{"compound": "amorphous Zr70Si21Cu9", "method": "ML-r2SCAN meta-GGA", "remark": "a learned potential made the glass", "material density [g/cm^3]": 6.22}
{"compound": "melt-quenched amorphous Ge–Se–S (49 at.% Ge, 32 at.% Se and 19 at.% S)", "method": "ML-r²SCAN+rVV10", "remark": "a learned potential made the glass", "material density [g/cm^3]": 4.35}
{"compound": "melt-quenched amorphous Ge–Si–Sb–Te (21 at.% Ge, 9 at.% Si, 36 at.% Sb and 34 at.% Te)", "method": "ML-r²SCAN+rVV10", "remark": "a learned potential made the glass", "material density [g/cm^3]": 5.50}
{"compound": "a-Ti–Ni–B (49 at.% Ti, 32 at.% Ni and 19 at.% B)", "method": "ML-r2SCAN meta-GGA", "remark": "a learned potential made the glass", "material density [g/cm^3]": 5.88}
{"compound": "amorphous Sc52Sn48 oxide", "method": "ML-r²SCAN+rVV10", "remark": "a learned potential made the glass", "material density [g/cm^3]": 5.29}
{"compound": "amorphous B75Li25 oxide", "method": "ML-r²SCAN+rVV10", "remark": "a learned potential made the glass", "material density [g/cm^3]": 2.09}
{"compound": "amorphous Ga40Ta30Hf30 oxide", "method": "ML-r²SCAN+rVV10", "remark": "a learned potential made the glass", "material density [g/cm^3]": 7.34}
{"compound": "melt-quenched amorphous tantalum hafnium oxide (Hf/(Ta+Hf) = 0.07)", "method": "ML-r²SCAN+rVV10", "remark": "a learned potential made the glass", "material density [g/cm^3]": 7.61}